Estimates, from a fitted model

Table. ML-estimated bulk modulus [GPa].
C₄PN₄, 22.3
Mo5Si0.98P0.02B2, 279
Ir-V compound Ir₀.₈₄V₀.₁₆ (P6₃/mmc), 320
scandium zirconium fluoride (Sc₀.₉Zr₀.₅F₃.₁), 74
niobium nickel phosphide (NbNiP), 213
NaHoP2H2CO7, 55
sodium aluminum silver telluride (Na₃Al₂AgTe₅), 21.7
barium cadmium fluoride (Ba₂CdF₆), 58
ytterbium scandium lithium oxide (Yb₂ScLiO₅), 130
Be2CdAs2, 74
Mn-Sn compound Mn₂.₄₇Sn₁.₅₃, 59
ZrAl2O5, 179
Co2Pd2O7, 146
rhodium carbide (Rh₃C) (Pnma), 264
yttrium cobalt oxide (YCo₄O₁₂) (Im-3), 81
iron cobalt arsenide (Fe₀.₉Co₀.₁As₂), 130
BaFe₁.₉₇As₂Ru₀.₀₃, 68
Cr4LiO8Y, 184
SbSe, 39.8
rubidium germanide (Rb₀.₄₄Ge₀.₅₆), 18.0
Nb-Co-Fe compound NbCo₀.₃₆Fe₁.₆₄, 209
titanium zinc oxide (Ti₄Zn₂O), 150
Ni-Pt compound Ni₀.₆Pt₀.₄, 222
La-Ga-Ni compound La₂GaNi₉, 130